Surrogate-model predictions

{"compound": "c-Si", "system": "1NN complex of Mn on the Si sublattice with Ga on the Si sublattice", "method": "surrogate HSE06", "energy lowering upon pairing, Ga_Si(-1) + Mn_Si(0) → Ga_Si–Mn_Si(-1) [eV]": 0.25}
{"compound": "4H-SiC", "space_group": "P63mc", "system": "complex of a La atom occupying a Si site and substitutional Zn on the Si sublattice", "method": "ML-estimated HSE06", "remark": "shallow levels aren't counted", "transition level above valence band (+1/0) [eV]": 0.25}